Wherever a method is named below, the value is a machine-learned estimate of what it would give, not a calculation or measurement. Some random noise has been added.

With exchange and correlation described by surrogate r2SCAN, the best-site segregation energy for the N_i defect at the interface of SiGe(001) with an overlayer of W (remark: an idealized interface) is -1.7 eV.
Method: surrogate r2SCAN+rVV10; property: impurity-modified work of separation; structure: the Cu(111)/Sr-terminated SrZrO3(101) interface after the addition of B at an areal density of 8.9 nm^-2 (remark: this method failed a lab check: a work of adhesion's change between two substrates); value: 2.0 J/m².
Our surrogate r2SCAN estimate of the interfacial segregation energy for interstitial C at the SiGe(001) face beneath a layer of AuGa2 (fluorite type) (remark: an idealized interface) is about -1.1 eV.
As for Al(111) on YB6(111) with 9.2e14 atoms/cm² of F between them (remark: this method has passed no lab check, and failed one on pairs that react), the relaxed work of adhesion with surrogate r2SCAN+rVV10 comes out at about 0.7 J/m².
The predicted segregation energy (final minus initial energy as the dopant leaves the semiconductor interior for the best interface site) for an interface between Ni2Si and Ge(110) containing B on a host lattice site (remark: an idealized interface), using surrogate r2SCAN, is -1.0 eV.
The predicted pair binding energy for neutral defects (positive if bound) for a Zr_Si-Pt_Si pair in zinc-blende Si0.5Ge0.5 (F-43m, no. 216, ordered alloy phase), using surrogate HSE06, is 1.3 eV.
In the case of an extra Ni atom between lattice sites placed at the WB-on-Si(110) interface (remark: an idealized interface), the segregation energy (minimum dopant energy over interface sites minus its energy within the semiconductor) from surrogate r2SCAN is -1.66 eV.
In this work, the impurity-modified work of separation for the Al3Sc(111)/4H-type SiC(11-20) junction incorporating N at a dose of 5.6e14 cm^-2 (remark: this method failed its lab check) at the surrogate r2SCAN+rVV10 level is 3.19 J/m².
With surrogate HSE06, the binding energy (positive if they attract) (between neutral defects) for a chlorine–ruthenium defect pair (Cl_i–Ru_i) in Ge is 0.6 eV.
Density functional theory with surrogate HSE06 puts the binding energy (positive if they attract) (between neutral defects) for titanium at a substitutional site paired with tin at a substitutional site (Ti_Ge–Sn_Ge) in diamond-cubic germanium at 0.35 eV.
Our surrogate HSE06 estimate of the E_bind (neutral pair from neutral constituents, isolated defects minus complex) for a defect pair of Fe in an interstitial position and Ni in an interstitial position in α-germanium is 0.99 eV.
As for the defect in diamond-cubic Ge (Fd-3m) made by adding a single Ag interstitial to a single Sb3V defect (remark: all defects neutral), the binding energy of the added interstitial with surrogate HSE06 comes out at 2.49 eV.
For reference, the surrogate HSE06 association energy for neutral defects (energy cost of separating the pair) for the (Mo_i–C_Si) defect complex in silicon-I is about -0.2 eV.
Within the surrogate HSE06 approximation, the binding energy of the complex for neutral pair from neutral constituents (> 0 is attractive) for a B-for-Zn substitution paired with a Ti interstitial defect in zinc telluride ZnTe (F-43m, No. 216) takes the value 1.6 eV.
The surrogate r2SCAN interfacial segregation energy (energy at the preferred interface site, taking the semiconductor interior as zero) for C at a site normally held by Si at the interface that Si(110) forms with CuS2 (relaxed from COD 9000742) (remark: an idealized interface) is about -0.3 eV.
For the relaxed separation work (lower of the values for leaving the impurity on the film or on the substrate) for Ir(111) deposited over a sheet density of 1.2e15 O atoms per cm² on Sr-terminated SrHfO3(010) (remark: not checked against measurements), the surrogate r2SCAN value is 1.0 J/m².
Modelling the Pd(111)/C-terminated WC(0001) interface after the addition of 5.7e14 C atoms per square centimetre (remark: not checked against measurements) with surrogate r2SCAN, one finds that the relaxed work of separation (impurity left on the energetically preferred surface) is 2.1 J/m².
The interface segregation energy for an interstitial Co atom located at the Si(111)/WGe2 boundary (remark: an idealized interface), according to surrogate r2SCAN, is -1.73 eV.
